Within ML-r2SCAN+U, the neutral O vacancy in PrSc₃(BO₃)₄ [R32] (O-rich conditions) is found to have a formation energy E_f of 6.57 eV.
A neutral Li vacancy in NaLi2C12 [P6/mmm] (Li-rich) was studied in ML-r²SCAN, where its formation energy E_f equals 1.10 eV.